Estimates, from a fitted model

Columns: ML-estimated bulk modulus [GPa]; ML-estimated Debye temperature [kelvin]; ML-estimated Young's modulus [GPa]; ML-estimated modulus of rigidity [GPa]; ML-estimated melting point [K]
Nb3I5O2: 33.8, 176, 53, 20.5, 1100
YSiBrO3: 93, 403, 112, 43.8, 1700
In0.95Al0.05As: 60, 246, 71, 29.0, 1200
Zn0.7Mn0.3Se: 59, 244, 60, 22.4, 1500
Pd2CS: 93, 204, 61, 22.3, 990
Al0.8Co6.02Ni0.3W0.88: 219, 470, 276, 105, 1500
Hf2.77Ni2Sn0.23: 148, 275, 180, 66, 1800
SiPt2O4: 210, 382, 188, 72, 1600
Er2Ru2S7: 108, 325, 135, 53, 1600
SF: 6.7, 152, 10.0, 3.88, 190
Sr6Al6.58Ni0.42O16: 105, 465, 122, 47.0, 2100
GeMo6O8: 163, 411, 158, 61, 1700
Tl2ICl: 20.7, 117, 22.9, 8.7, 700
HfCo2O5: 204, 486, 243, 93, 2100
TlAs: 49.3, 171, 51, 20.2, 710
H2O2Sr: 31.8, 337, 48.4, 19.6, 1000
EuTi0.97Nb0.03O3: 186, 535, 251, 100, 2200
Gd2Mn3Sn2O13: 182, 499, 208, 83, 1800
CaCs3Sb3Zn2: 21.1, 160, 31.8, 12.9, 1100
Bi3SeI [R3m]: 34.6, 132, 35.5, 13.6, 770